Properties predicted by machine learning for real and hypothetical materials

Rb3As5O9 (P31m) was studied in ML-r2SCAN, where its B$_0$ equals 19.6 GPa.

Within ML-r²SCAN with HSE06 band edges, the interface between Nb$_3$Ga and F-terminated diamond(110) (remark: this method failed a lab check) is found to have a barrier height Φ$_{Bn}$ of 0.71 eV.

Within ML-r²SCAN+rVV10, LiGeNbO5 (P21/c) is found to have a B$_0$ of 96 GPa.

amorphous B58Zn26Ta16 oxide was studied in ML-r²SCAN with HSE06's shift (remark: a learned potential made the glass; this method failed a lab check), where its predicted E$_g$ (Tauc) equals 5.29 eV.